At the ML-r2SCAN meta-GGA level, tetragonal La2Pd3AgBi4 in P-4m2 shows an E_f of -0.66 eV/atom.